All values below are estimates from a machine-learned model of what the named method would give, not calculations or measurements. Some random noise has been added.

The entry for the gold-vacancy pair (Auᵢ–V_{Ti}) in antiferrodistortive TiSrO₃ records the ML-estimated HSE binding energy of the complex (positive = bound) for neutral defects as about 5.9 eV.
The ML-estimated HSE prediction for the binding energy of the complex (isolated defects minus complex) for neutral defects of a defect pair of a Ni interstitial and a W interstitial (Niᵢ–Wᵢ) in hafnon (hafnium silicate) is 1.43 eV.
For interstitial Ni next to interstitial vanadium in h-BN (P63/mmc), ML-estimated HSE gives the binding energy (positive if they attract) (between neutral defects) as about 2.08 eV.
The binding energy (positive if they attract) (between neutral defects) obtained with ML-estimated HSE for the Cr–Cd complex (Crᵢ–Cd_Sc) in C-type Sc₂O₃ is about 4.6 eV.
The complex binding energy (> 0 is attractive) for neutral pair from neutral constituents obtained with ML-estimated HSE for Mg on In's site next to S on P's site in zinc-blende InP (F-43m) is 1.94 eV.
For the binding energy Eb (neutral defects, energy released on pairing) for a complex of chlorine replacing oxygen and manganese replacing cerium in fluorite CeO2, the ML-estimated HSE value is 2.7 eV.
The predicted binding energy (positive if they attract) (between neutral defects) for a bismuth substitutional on fluorine paired with lithium in an interstitial position in fluorite CaF₂, using ML-estimated HSE, is 4.5 eV.
The ML-estimated HSE result for the E_bind (isolated defects minus complex) for neutral defects of the Ag_i-Ag_i associate in monoclinic ZrO2 is 0.2 eV.
System: a defect pair of a cadmium atom occupying a zirconium lattice site and a carbon atom occupying an oxygen lattice site in zircon-type ZrSiO4; functional: ML-estimated HSE; binding energy (positive if they attract) (between neutral defects): 3.08 eV.
System: a vacancy of B next to Cu on B's site in h-BN (P63/mmc); functional: ML-estimated HSE; binding energy (positive if they attract) (between neutral defects): about 4.0 eV.
